Neural-network predictions for known or invented materials

With ML-r2SCAN meta-GGA, we obtain for YNi$_{4}$Ga$_{8}$ (I4/mmm) an estimated energy band gap of 0.00 eV.
With ML-r²SCAN+rVV10, we obtain for non-crystalline Se$_{0.83}$Te$_{0.1}$Ge$_{0.07}$ (remark: a learned potential made the glass) a ρ of 4.39 g/cc.
Calculations on Sr2Ca3In5Sn5Ir5 (C2/m) with ML-r2SCAN meta-GGA yield a heat of formation of -0.55 eV/atom.
Calculations on non-crystalline Ta$_{0.48}$Al$_{0.36}$Ti$_{0.16}$O$_{2.06}$ with ML-r2SCAN meta-GGA (remark: a learned potential made the glass) yield an ε$_{s}$ of 15.0.